The following values are all machine-learning estimates of the named functional's results, rather than calculations or measurements. Some random noise has been added.

The best-site segregation energy (interface minus semiconductor interior) for interstitial Mo at the interface of Si(110) with an overlayer of Mo3Ge (remark: an idealized interface), according to ML-estimated r²SCAN, is -2.04 eV.
Our ML-estimated HSE estimate of the complex binding energy (neutral pair from neutral constituents, positive if bound) for a F-on-O substitution complexed with a N interstitial in monoclinic hafnium oxide is about 3.2 eV.
The predicted E_bind for neutral pair from neutral constituents (positive means attraction) for the (F_Si + Au_i) complex in zinc-blende Si0.5Ge0.5 (alloy with ordered site occupancy), using ML-estimated HSE, is 3.47 eV.
Here the relaxed separation energy per unit area for an interface holding 13.0 Mg atoms per square nanometre between TiN(001) and MoB(112) (remark: not checked against measurements) is given by ML-estimated r²SCAN as 0.9 J m⁻².
Turning to AlF3(10-10) covered first with an amount of S equivalent to 0.44 ML and then with Ta(110) (remark: not checked against measurements), the ML-estimated r²SCAN film-substrate work of separation (including relaxation, with the impurity remaining on the surface where it is more stable) amounts to 0.1 J m⁻².
Turning to the Hf/Si(100) heterointerface hosting the Au interstitial (remark: an idealized interface), the ML-estimated r²SCAN bulk-to-interface segregation energy amounts to -2.95 eV.
